amorphous Si93Hf7 oxide; ML-r2SCAN+rVV10 (remark: a learned potential made the glass); mean bond length: 1.65 Å
ZrAgMg2 [P-62m]; ML-DFT (r2SCAN); interband contribution to ε_2 at 1.5 eV: 23
In8Ru [C2/m]; ML-DFT (r2SCAN); magnetic polarization J: 0.02 T
Zn5SnS6 [P-3m1]; ML-HSE06+D3; mean atomic volume: 20 Å3/atom